Compound	Theory	Remark	Result
InGaAs2 covered by a-Ti0.9Zr0.1O1.71N0.19	ML-r²SCAN with hybrid band edges	a learned potential made the glass; this method failed a lab check	conduction band offset (CBO, Ti0.9Zr0.1O1.71N0.19 relative to InGaAs2) 1.29 eV
amorphous In0.7Hf0.3O1.65 on GaN	ML-r²SCAN with hybrid band edges	a learned potential made the glass; this method failed a lab check	conduction band offset (CBO, In0.7Hf0.3O1.65 relative to GaN) -0.80 eV
4H-SiC covered by a-Zr0.5Sm0.5O1.27N0.32	ML-r²SCAN with hybrid band edges	a learned potential made the glass; this method failed a lab check; 4f levels left out	conduction band offset (CBO, Zr0.5Sm0.5O1.27N0.32 relative to 4H-SiC) -0.06 eV
4H-SiC covered by a-Y0.6Si0.4O1.7	ML-r²SCAN with hybrid band edges	a learned potential made the glass; this method failed a lab check	conduction band offset (CBO, Y0.6Si0.4O1.7 relative to 4H-SiC) 1.31 eV
amorphous Si0.6P0.4O2.2 on monolayer MoTe2	ML-r²SCAN with hybrid band edges	a learned potential made the glass; this method failed a lab check	conduction band offset (CBO, Si0.6P0.4O2.2 relative to MoTe2) 2.21 eV
4H-SiC covered by a-Y0.9Si0.1O1.33N0.15	ML-r²SCAN with hybrid band edges	a learned potential made the glass; this method failed a lab check	conduction band offset (CBO, Y0.9Si0.1O1.33N0.15 relative to 4H-SiC) 0.30 eV
MoS2 monolayer covered by a-Ge0.7Hf0.3O2	ML-r²SCAN with hybrid band edges	a learned potential made the glass; this method failed a lab check	conduction band offset (CBO, Ge0.7Hf0.3O2 relative to MoS2) 1.13 eV
amorphous Ba0.9Mg0.1O1 on GaN	ML-r²SCAN with hybrid band edges	a learned potential made the glass; this method failed a lab check	conduction band offset (CBO, Ba0.9Mg0.1O1 relative to GaN) 0.81 eV
WSe2 monolayer covered by a-Si0.9Ga0.1O1.67N0.19	ML-r²SCAN with hybrid band edges	a learned potential made the glass; this method failed a lab check	conduction band offset (CBO, Si0.9Ga0.1O1.67N0.19 relative to WSe2) 1.81 eV
GaN covered by a-InLaO3	ML-r²SCAN with hybrid band edges	a learned potential made the glass; this method failed a lab check	conduction band offset (CBO, InLaO3 relative to GaN) -0.19 eV
amorphous La0.6Ca0.4O1.3 on monolayer WSe2	ML-r²SCAN with hybrid band edges	a learned potential made the glass; this method failed a lab check	conduction band offset (CBO, La0.6Ca0.4O1.3 relative to WSe2) 2.94 eV
Ga2AsP covered by a-Bi0.9Sc0.1O1.5	ML-r²SCAN with hybrid band edges	a learned potential made the glass; this method failed a lab check	conduction band offset (CBO, Bi0.9Sc0.1O1.5 relative to Ga2AsP) 0.09 eV
GaN covered by a-Ga0.9Ta0.1O1.6	ML-r²SCAN with hybrid band edges	a learned potential made the glass; this method failed a lab check	conduction band offset (CBO, Ga0.9Ta0.1O1.6 relative to GaN) 0.66 eV
amorphous In1O1.09N0.27 on GaN	ML-r²SCAN with hybrid band edges	a learned potential made the glass; this method failed a lab check	conduction band offset (CBO, In1O1.09N0.27 relative to GaN) -1.59 eV
3C-SiC covered by a-B0.6Y0.4O0.91N0.39	ML-r²SCAN with hybrid band edges	a learned potential made the glass; this method failed a lab check	conduction band offset (CBO, B0.6Y0.4O0.91N0.39 relative to 3C-SiC) 2.90 eV
MoS2 monolayer covered by a-Ta0.7Pr0.3O2.2	ML-r²SCAN with hybrid band edges	a learned potential made the glass; this method failed a lab check; 4f levels left out	conduction band offset (CBO, Ta0.7Pr0.3O2.2 relative to MoS2) 1.92 eV
MoS2 monolayer covered by a-Sn0.6Hf0.4O2	ML-r²SCAN with hybrid band edges	a learned potential made the glass; this method failed a lab check	conduction band offset (CBO, Sn0.6Hf0.4O2 relative to MoS2) -0.21 eV
Ge covered by a-Dy0.6Al0.4O1.5	ML-r²SCAN with hybrid band edges	a learned potential made the glass; this method failed a lab check; 4f levels left out	conduction band offset (CBO, Dy0.6Al0.4O1.5 relative to Ge) 2.78 eV
amorphous Be0.6Ti0.4O0.85N0.37 on SiGe	ML-r²SCAN with hybrid band edges	a learned potential made the glass; this method failed a lab check	conduction band offset (CBO, Be0.6Ti0.4O0.85N0.37 relative to SiGe) 0.77 eV
Si3Ge covered by a-Ca0.6Ga0.4O1.2	ML-r²SCAN with hybrid band edges	a learned potential made the glass; this method failed a lab check	conduction band offset (CBO, Ca0.6Ga0.4O1.2 relative to Si3Ge) 1.02 eV
amorphous Zr0.6La0.4O1.8 on monolayer WS2	ML-r²SCAN with hybrid band edges	a learned potential made the glass; this method failed a lab check	conduction band offset (CBO, Zr0.6La0.4O1.8 relative to WS2) 2.66 eV
Ge covered by a-Al0.6Ti0.4O1.7	ML-r²SCAN with hybrid band edges	a learned potential made the glass; this method failed a lab check	conduction band offset (CBO, Al0.6Ti0.4O1.7 relative to Ge) 1.75 eV
SiGe covered by a-Zn0.6Ti0.4O1.02N0.25	ML-r²SCAN with hybrid band edges	a learned potential made the glass; this method failed a lab check	conduction band offset (CBO, Zn0.6Ti0.4O1.02N0.25 relative to SiGe) 0.82 eV
InP covered by a-Lu0.5Hf0.5O1.5P0.17	ML-r²SCAN with hybrid band edges	a learned potential made the glass; this method failed a lab check	conduction band offset (CBO, Lu0.5Hf0.5O1.5P0.17 relative to InP) 2.57 eV